Predictions of a model fitted to DFT.

We ran ML-r2SCAN meta-GGA on SiSn3As4P2 in P-43m and found that its refractive index is 3.71.
When Mg4Sr2Ba3Sb3N3 in No. 2 is calculated with ML-HSE06 hybrid DFT, the refractive index is 2.85.
When FePdSi2O6 in No. 15 is calculated with ML-HSE06 hybrid DFT, the refractive index is 1.87.
We ran ML-HSE06 hybrid DFT on Li4TlSbO6 in C2 and found that its refractive index is 1.91.
When Au2RaGeS4 in No. 23 is calculated with ML-HSE06 hybrid DFT, the refractive index is 2.37.
When calcium hydride chloride in No. 129 is calculated with ML-HSE06 hybrid DFT, the refractive index is 1.85.
We ran ML-HSE06 hybrid DFT on aluminum thiophosphate in No. 23 and found that its refractive index is 1.97.
We ran ML-HSE06 hybrid DFT on Ta2SnO6 in No. 12 and found that its refractive index is 2.17.
When Cu2TeS3 in No. 9 is calculated with ML-HSE06 hybrid DFT, the refractive index is 3.04.
When Ga8HfBa4Ge16P6 in No. 186 is calculated with ML-r2SCAN, of the electrons alone, at long wavelengths, the refractive index is 3.87.
We ran ML-HSE06, of the electrons alone, at long wavelengths on BiScCuO4 in No. 74 and found that its refractive index is 2.28.
We ran ML-r2SCAN+U and HSE06 on MoMgF6 in No. 148 and found that its refractive index is 1.477.
We ran ML-r2SCAN+U and HSE06 on GeVSbO6 in No. 60 and found that its refractive index is 2.07.
When double perovskite NbLuSr2O6 is calculated with ML-HSE06 hybrid DFT, the refractive index is 2.01.
When Cr4MnCdS8 in No. 216 is calculated with ML-r2SCAN and HSE06, the refractive index is 2.71.
We ran ML-r2SCAN+rVV10 and HSE06 on MnAg6Te4 in No. 186 and found that its refractive index is 3.20.
We ran ML-r2SCAN meta-GGA on Sc2SrS4 in No. 62 and found that its refractive index is 2.53.
We ran ML-r2SCAN meta-GGA on Ba2SF2 in No. 164 and found that its refractive index is 1.81.
We ran ML-HSE06 hybrid DFT on CaSn2N2 in R-3m and found that its refractive index is 2.88.
When Ag2Au3Sc5O10 in Cmcm is calculated with ML-r2SCAN meta-GGA, the refractive index is 2.47.
When Sc14Cd12O33 in No. 82 is calculated with ML-PBE0, of the electrons alone, at long wavelengths, the refractive index is 2.01.
We ran ML-r2SCAN+U and HSE06 on FeCsGe2O6 in No. 88 and found that its refractive index is 1.71.
We ran ML-HSE06 hybrid DFT on CrHfGeO6 in P42nm and found that its refractive index is 2.32.
We ran ML-r2SCAN meta-GGA on KBiSeCl2 in Cmcm and found that its refractive index is 2.27.
When AlPSe2S in No. 12 is calculated with ML-r2SCAN and r2SCAN+rVV10, the refractive index is 2.57.
We ran ML-r2SCAN+U, of the electrons alone, at long wavelengths on molybdenum(VI) oxide in No. 130 and found that its refractive index is 2.36.
We ran ML-r2SCAN, of the electrons alone, at long wavelengths on HfAl2ZnN4 in No. 7 and found that its refractive index is 2.27.
When GaAl2F9 in P321 is calculated with ML-HSE06 hybrid DFT, the refractive index is 1.388.
When Cd2CaBr6 in No. 2 is calculated with ML-r2SCAN+rVV10 and HSE06, the refractive index is 1.88.
We ran ML-HSE06 hybrid DFT on AgNiF3 in Pm-3m and found that its refractive index is 1.68.
When TbNaS2 in No. 166 is calculated with ML-HSE06 hybrid DFT, the refractive index is 2.17.
We ran ML-r2SCAN, of the electrons alone, at long wavelengths on BeSr4Si10O25 in No. 37 and found that its refractive index is 1.588.